Estimates, from a fitted model

Table. ML-estimated Young's modulus [GPa].
Ta₀.₉V₀.₁N [Fm-3m], 424
Ta₀.₀₈Ru₀.₉₂C, 377
Na₂Ho₂Al₂CdSi₄, 88
SrNd₂Lu₂Al₂O₁₀, 216
Pt₀.₈₉Rh₀.₁₁, 186
Mn₀.₃₃Ti₀.₁₁Ta₀.₄₈V₀.₀₈C, 394
Ga₄Ni₉, 173
CaH₂SO₅ [C2/c], 55
Rb₂CoC₂O₆, 50.0